Estimated by a model fitted to DFT

Calculations on a hexagonal PdTe(10-10)/rhombohedral Pt2Te3(0001) junction with ML-predicted r2SCAN+rVV10 yield a work of separation of 0.37 J/m².
With ML-predicted r2SCAN+rVV10, we obtain for an orthorhombic perovskite NdRhO3(001)/cubic Si(100) junction a work of separation of 2.82 J/m².
With ML-predicted r2SCAN+rVV10, we obtain for a tetragonal Cu2HgSiTe4(001)/rhombohedral KLaS2(10-14) junction a work of separation of 0.59 J/m².
With ML-predicted r2SCAN+rVV10, we obtain for an orthorhombic HfSi(001)/H-phase Ti2AlN(0001) junction a work of separation of 3.91 J/m².
With ML-predicted r2SCAN+rVV10, we obtain for a cubic TaN(100)/hexagonal Li3As(0001) junction (remark: this method failed a lab check: work of separation) a work of separation of 1.04 J/m².
Calculations on an α-Co2Si(100)/cubic Ca3BiN(110) junction with ML-predicted r2SCAN+rVV10 (remark: this method failed a lab check: work of separation) yield a work of separation of 1.77 J/m².
Calculations on a cubic Ni3Ge(100)/A15 Nb3Au(100) junction with ML-predicted r2SCAN+rVV10 yield a work of separation of 5.17 J/m².
With ML-predicted r2SCAN+rVV10, we obtain for a hexagonal Nb2GaC(0001)/orthorhombic perovskite NaMgF3(010) junction (remark: this method failed a lab check: work of separation) a work of separation of 0.91 J/m².
With ML-predicted r2SCAN+rVV10, we obtain for Re(0001) in contact with Nb2O5(111) (remark: this method failed a lab check: a work of adhesion's change between two substrates) a work of separation of 1.61 J/m².
Calculations on a hexagonal close-packed Os(0001)/rhombohedral CrGeTe3(0001) junction with ML-predicted r2SCAN+rVV10 (remark: this method failed a lab check: work of separation) yield a work of separation of 1.09 J/m².
With ML-predicted r2SCAN+rVV10, we obtain for a trigonal Si3N4(10-10)/tetragonal CaHCl(001) junction a work of separation of 0.52 J/m².
Calculations on a rhombohedral CuRhO2(01-12)/tetragonal SnO2(100) junction with ML-predicted r2SCAN+rVV10 yield a work of separation of 1.18 J/m².
Calculations on Pm-3m TiIr3(100) on Fm-3m ZrB12(100) with ML-predicted r2SCAN+rVV10 yield a work of separation of 5.37 J/m².
With ML-predicted r2SCAN+rVV10, we obtain for a D03 LaMg3(110)/monoclinic Ta6S(10-1) junction a work of separation of 2.55 J/m².
Calculations on a CsCl-type HoMg(100)/hexagonal VB2(10-12) junction with ML-predicted r2SCAN+rVV10 yield a work of separation of 3.76 J/m².
With ML-predicted r2SCAN+rVV10, we obtain for a rock-salt NbN(100)/tetragonal MoO2(001) junction a work of separation of 2.09 J/m².